Estimated by a model fitted to DFT

compound & space group & case & functional & remark & result \\
\hline
cubic Sc2O3 & Ia-3 & C-on-Sc substitution and the Al-on-Sc substitution side by side & ML-predicted HSE06 & shallow levels aren't counted & -1/-3 thermodynamic level below the CBM 0.91 eV \\
monoclinic HfO2 & P21/c & single La atom replacing Hf and Ag on the Hf sublattice side by side & ML-HSE06 & shallow levels aren't counted & energy of the +1/0 transition above the valence band top 0.39 eV \\
monoclinic ZrO2 & P21/c & F on O's site next to W on Zr's site & ML-predicted HSE06 & shallow levels aren't counted & distance of the 0/-1 level below the conduction band 0.16 eV \\
4H-SiC & - & single Be atom replacing C paired with the F_i defect at nearest-neighbour distance & estimated HSE06 & - & binding energy associated with Be_C(-2) + F_i(-1) → Be_C–F_i(-3) -0.62 eV \\
alpha-Al2O3 & R-3c & B at an Al site paired with a Ti atom occupying an Al site & ML-predicted HSE06 & shallow levels aren't counted & 0/-1 transition level relative to the CBM (downward) 2.17 eV \\
hexagonal La2O3 & - & Zn occupying one La site adjacent to an interstitial Mn atom & ML-HSE06 & shallow levels aren't counted & 0/-1 level relative to the VBM 3.79 eV \\
bixbyite In2O3 & - & Sn substituting for In beside a S atom occupying an O site & ML-predicted HSE06 & - & energy lowering upon pairing, S_O(+2) + Sn_In(+1) → S_O–Sn_In(+3) -0.85 eV \\
alpha-quartz GeO2 & - & P_Ge-N_i pair & ML-HSE06 & shallow levels aren't counted & (+1/0) level measured from the valence band maximum 2.39 eV \\
HfZrO4 & Pc & beryllium replacing a zirconium atom next to a tantalum atom occupying a zirconium site, an ordered alloy & estimated HSE06 & - & complex binding energy with E_F at the host's own trapped hole's level 0.12 eV \\
silicon & - & Pt replacing a Si atom next to interstitial Cu & ML-predicted HSE06 & - & binding energy with pair and constituents neutral 1.04 eV \\
hafnon, HfSiO4 & - & interstitial Cl and Ba occupying one Hf site side by side & ML-HSE06 & shallow levels aren't counted & transition level above valence band (+2/+1) 0.32 eV \\
zinc-blende SiGe & - & substitutional Hf on the Ge sublattice paired with N at a Ge site, an ordered alloy & surrogate HSE06 & shallow levels aren't counted & transition level below conduction band (0/-1) 0.48 eV \\
GaN & - & +2 state of diffusing Sr interstitials, wurtzite & surrogate r2SCAN & - & kinetic barrier to long-range diffusion 1.16 eV \\
quartz (SiO2) & P3221 & As on Si's site next to Hf on Si's site & ML-predicted HSE06 & - & binding energy for As_Si(+1) + Hf_Si(0) → As_Si–Hf_Si(+1) 0.26 eV \\
rutile TiO2 & - & F_O-V_O pair carrying total charge +3 & ML-estimated HSE06 & - & migration barrier 1.07 eV \\
wurtzite AlN & P63mc & nearest-neighbour configuration of Fe occupying one Al site and a single Hf atom replacing Al & ML-predicted HSE06 & shallow levels aren't counted & location of ε(+1/0) above the valence band edge 2.62 eV \\
zinc-blende InP & - & Si_In substitution beside Mo substituting for In & ML-estimated HSE06 & - & binding energy (positive if they attract) (between neutral defects) 0.32 eV \\
wurtzite ZnO & - & complex of Hf on the Zn site and Li at a Zn site & estimated HSE06 & - & binding energy (positive if they attract) (Hf_Zn(+2) + Li_Zn(-1) → Hf_Zn–Li_Zn(+1)) 1.11 eV \\
α-Ge & - & nearest-neighbor pair of interstitial O and an extra, interstitial N atom & estimated HSE06 & - & binding energy at E_F = the valence band's top 1.35 eV \\
zinc-blende GaSb & - & complex of the Fe_i defect and an interstitial Be atom at nearest-neighbour separation & estimated HSE06 & - & binding energy with the Fermi level at mid-gap 0.32 eV \\
β-Ga2O3 & - & C on O's site next to Fe on Ga's site & surrogate HSE06 & - & binding energy for all-neutral constituents 0.02 eV \\
bixbyite Y2O3 & - & N substituting for O next to Zn on the Y site & estimated HSE06 & shallow levels aren't counted & thermodynamic +4/+3 level above the valence band 0.3 eV \\
crystalline InGaZnO4, with Ga and Zn ordered in rows & - & 1NN complex of Cd occupying one Zn site with a vacancy on the O sublattice & ML-HSE06 & - & binding energy of the complex formed via Cd_Zn(0) + v_O(0) → Cd_Zn–v_O(0) 0.51 eV \\
MgO & Fm-3m & complex of a single N interstitial and the Ga-on-Mg substitution at nearest-neighbour separation & ML-predicted HSE06 & - & pair binding energy for a Fermi level at mid-gap 0.87 eV \\
sphalerite ZnTe & - & C at a site normally held by Te directly beside an extra F atom between lattice sites & surrogate HSE06 & - & complex binding energy for total charge +1 0.97 eV \\
wurtzite BeO & P63mc & nearest-neighbour configuration of K substituting for Be and the Sc_Be substitutional defect & ML-predicted HSE06 & - & binding energy of the neutral pair 7.14 eV \\
antiferrodistortive SrTiO3 & - & Ca on Ti's site next to a vacancy of Ti & ML-predicted HSE06 & - & fixed-charge binding energy for Ca_Ti(-2) + v_Ti(-2) → Ca_Ti–v_Ti(-4) 0.26 eV \\
orthorhombic Si2N2O & - & single Fe interstitial in the first coordination shell of a single O vacancy & ML-estimated HSE06 & - & binding energy (positive if they attract) (Fermi level at the conduction band's bottom) 1.52 eV \\
bulk hexagonal BN & - & complex of a single Ba atom replacing B and the V_N defect at nearest-neighbour separation & ML-predicted HSE06 & - & binding energy evaluated at mid-gap 5.34 eV \\
CuAu-type InGaAs2 & - & nearest-neighbor pair of a H interstitial and Mo at a Ga site, an ordered alloy & estimated HSE06 & shallow levels aren't counted & (+2/+1) level measured from the valence band maximum 0.1 eV \\
β-Si3N4 & - & Zn_int carrying total charge 0 & ML-predicted HSE06 & - & migration energy 0.15 eV \\
rutile SnO2 & - & Cl_O-F_i pair & ML-predicted HSE06 & - & neutral-state association energy 2.64 eV \\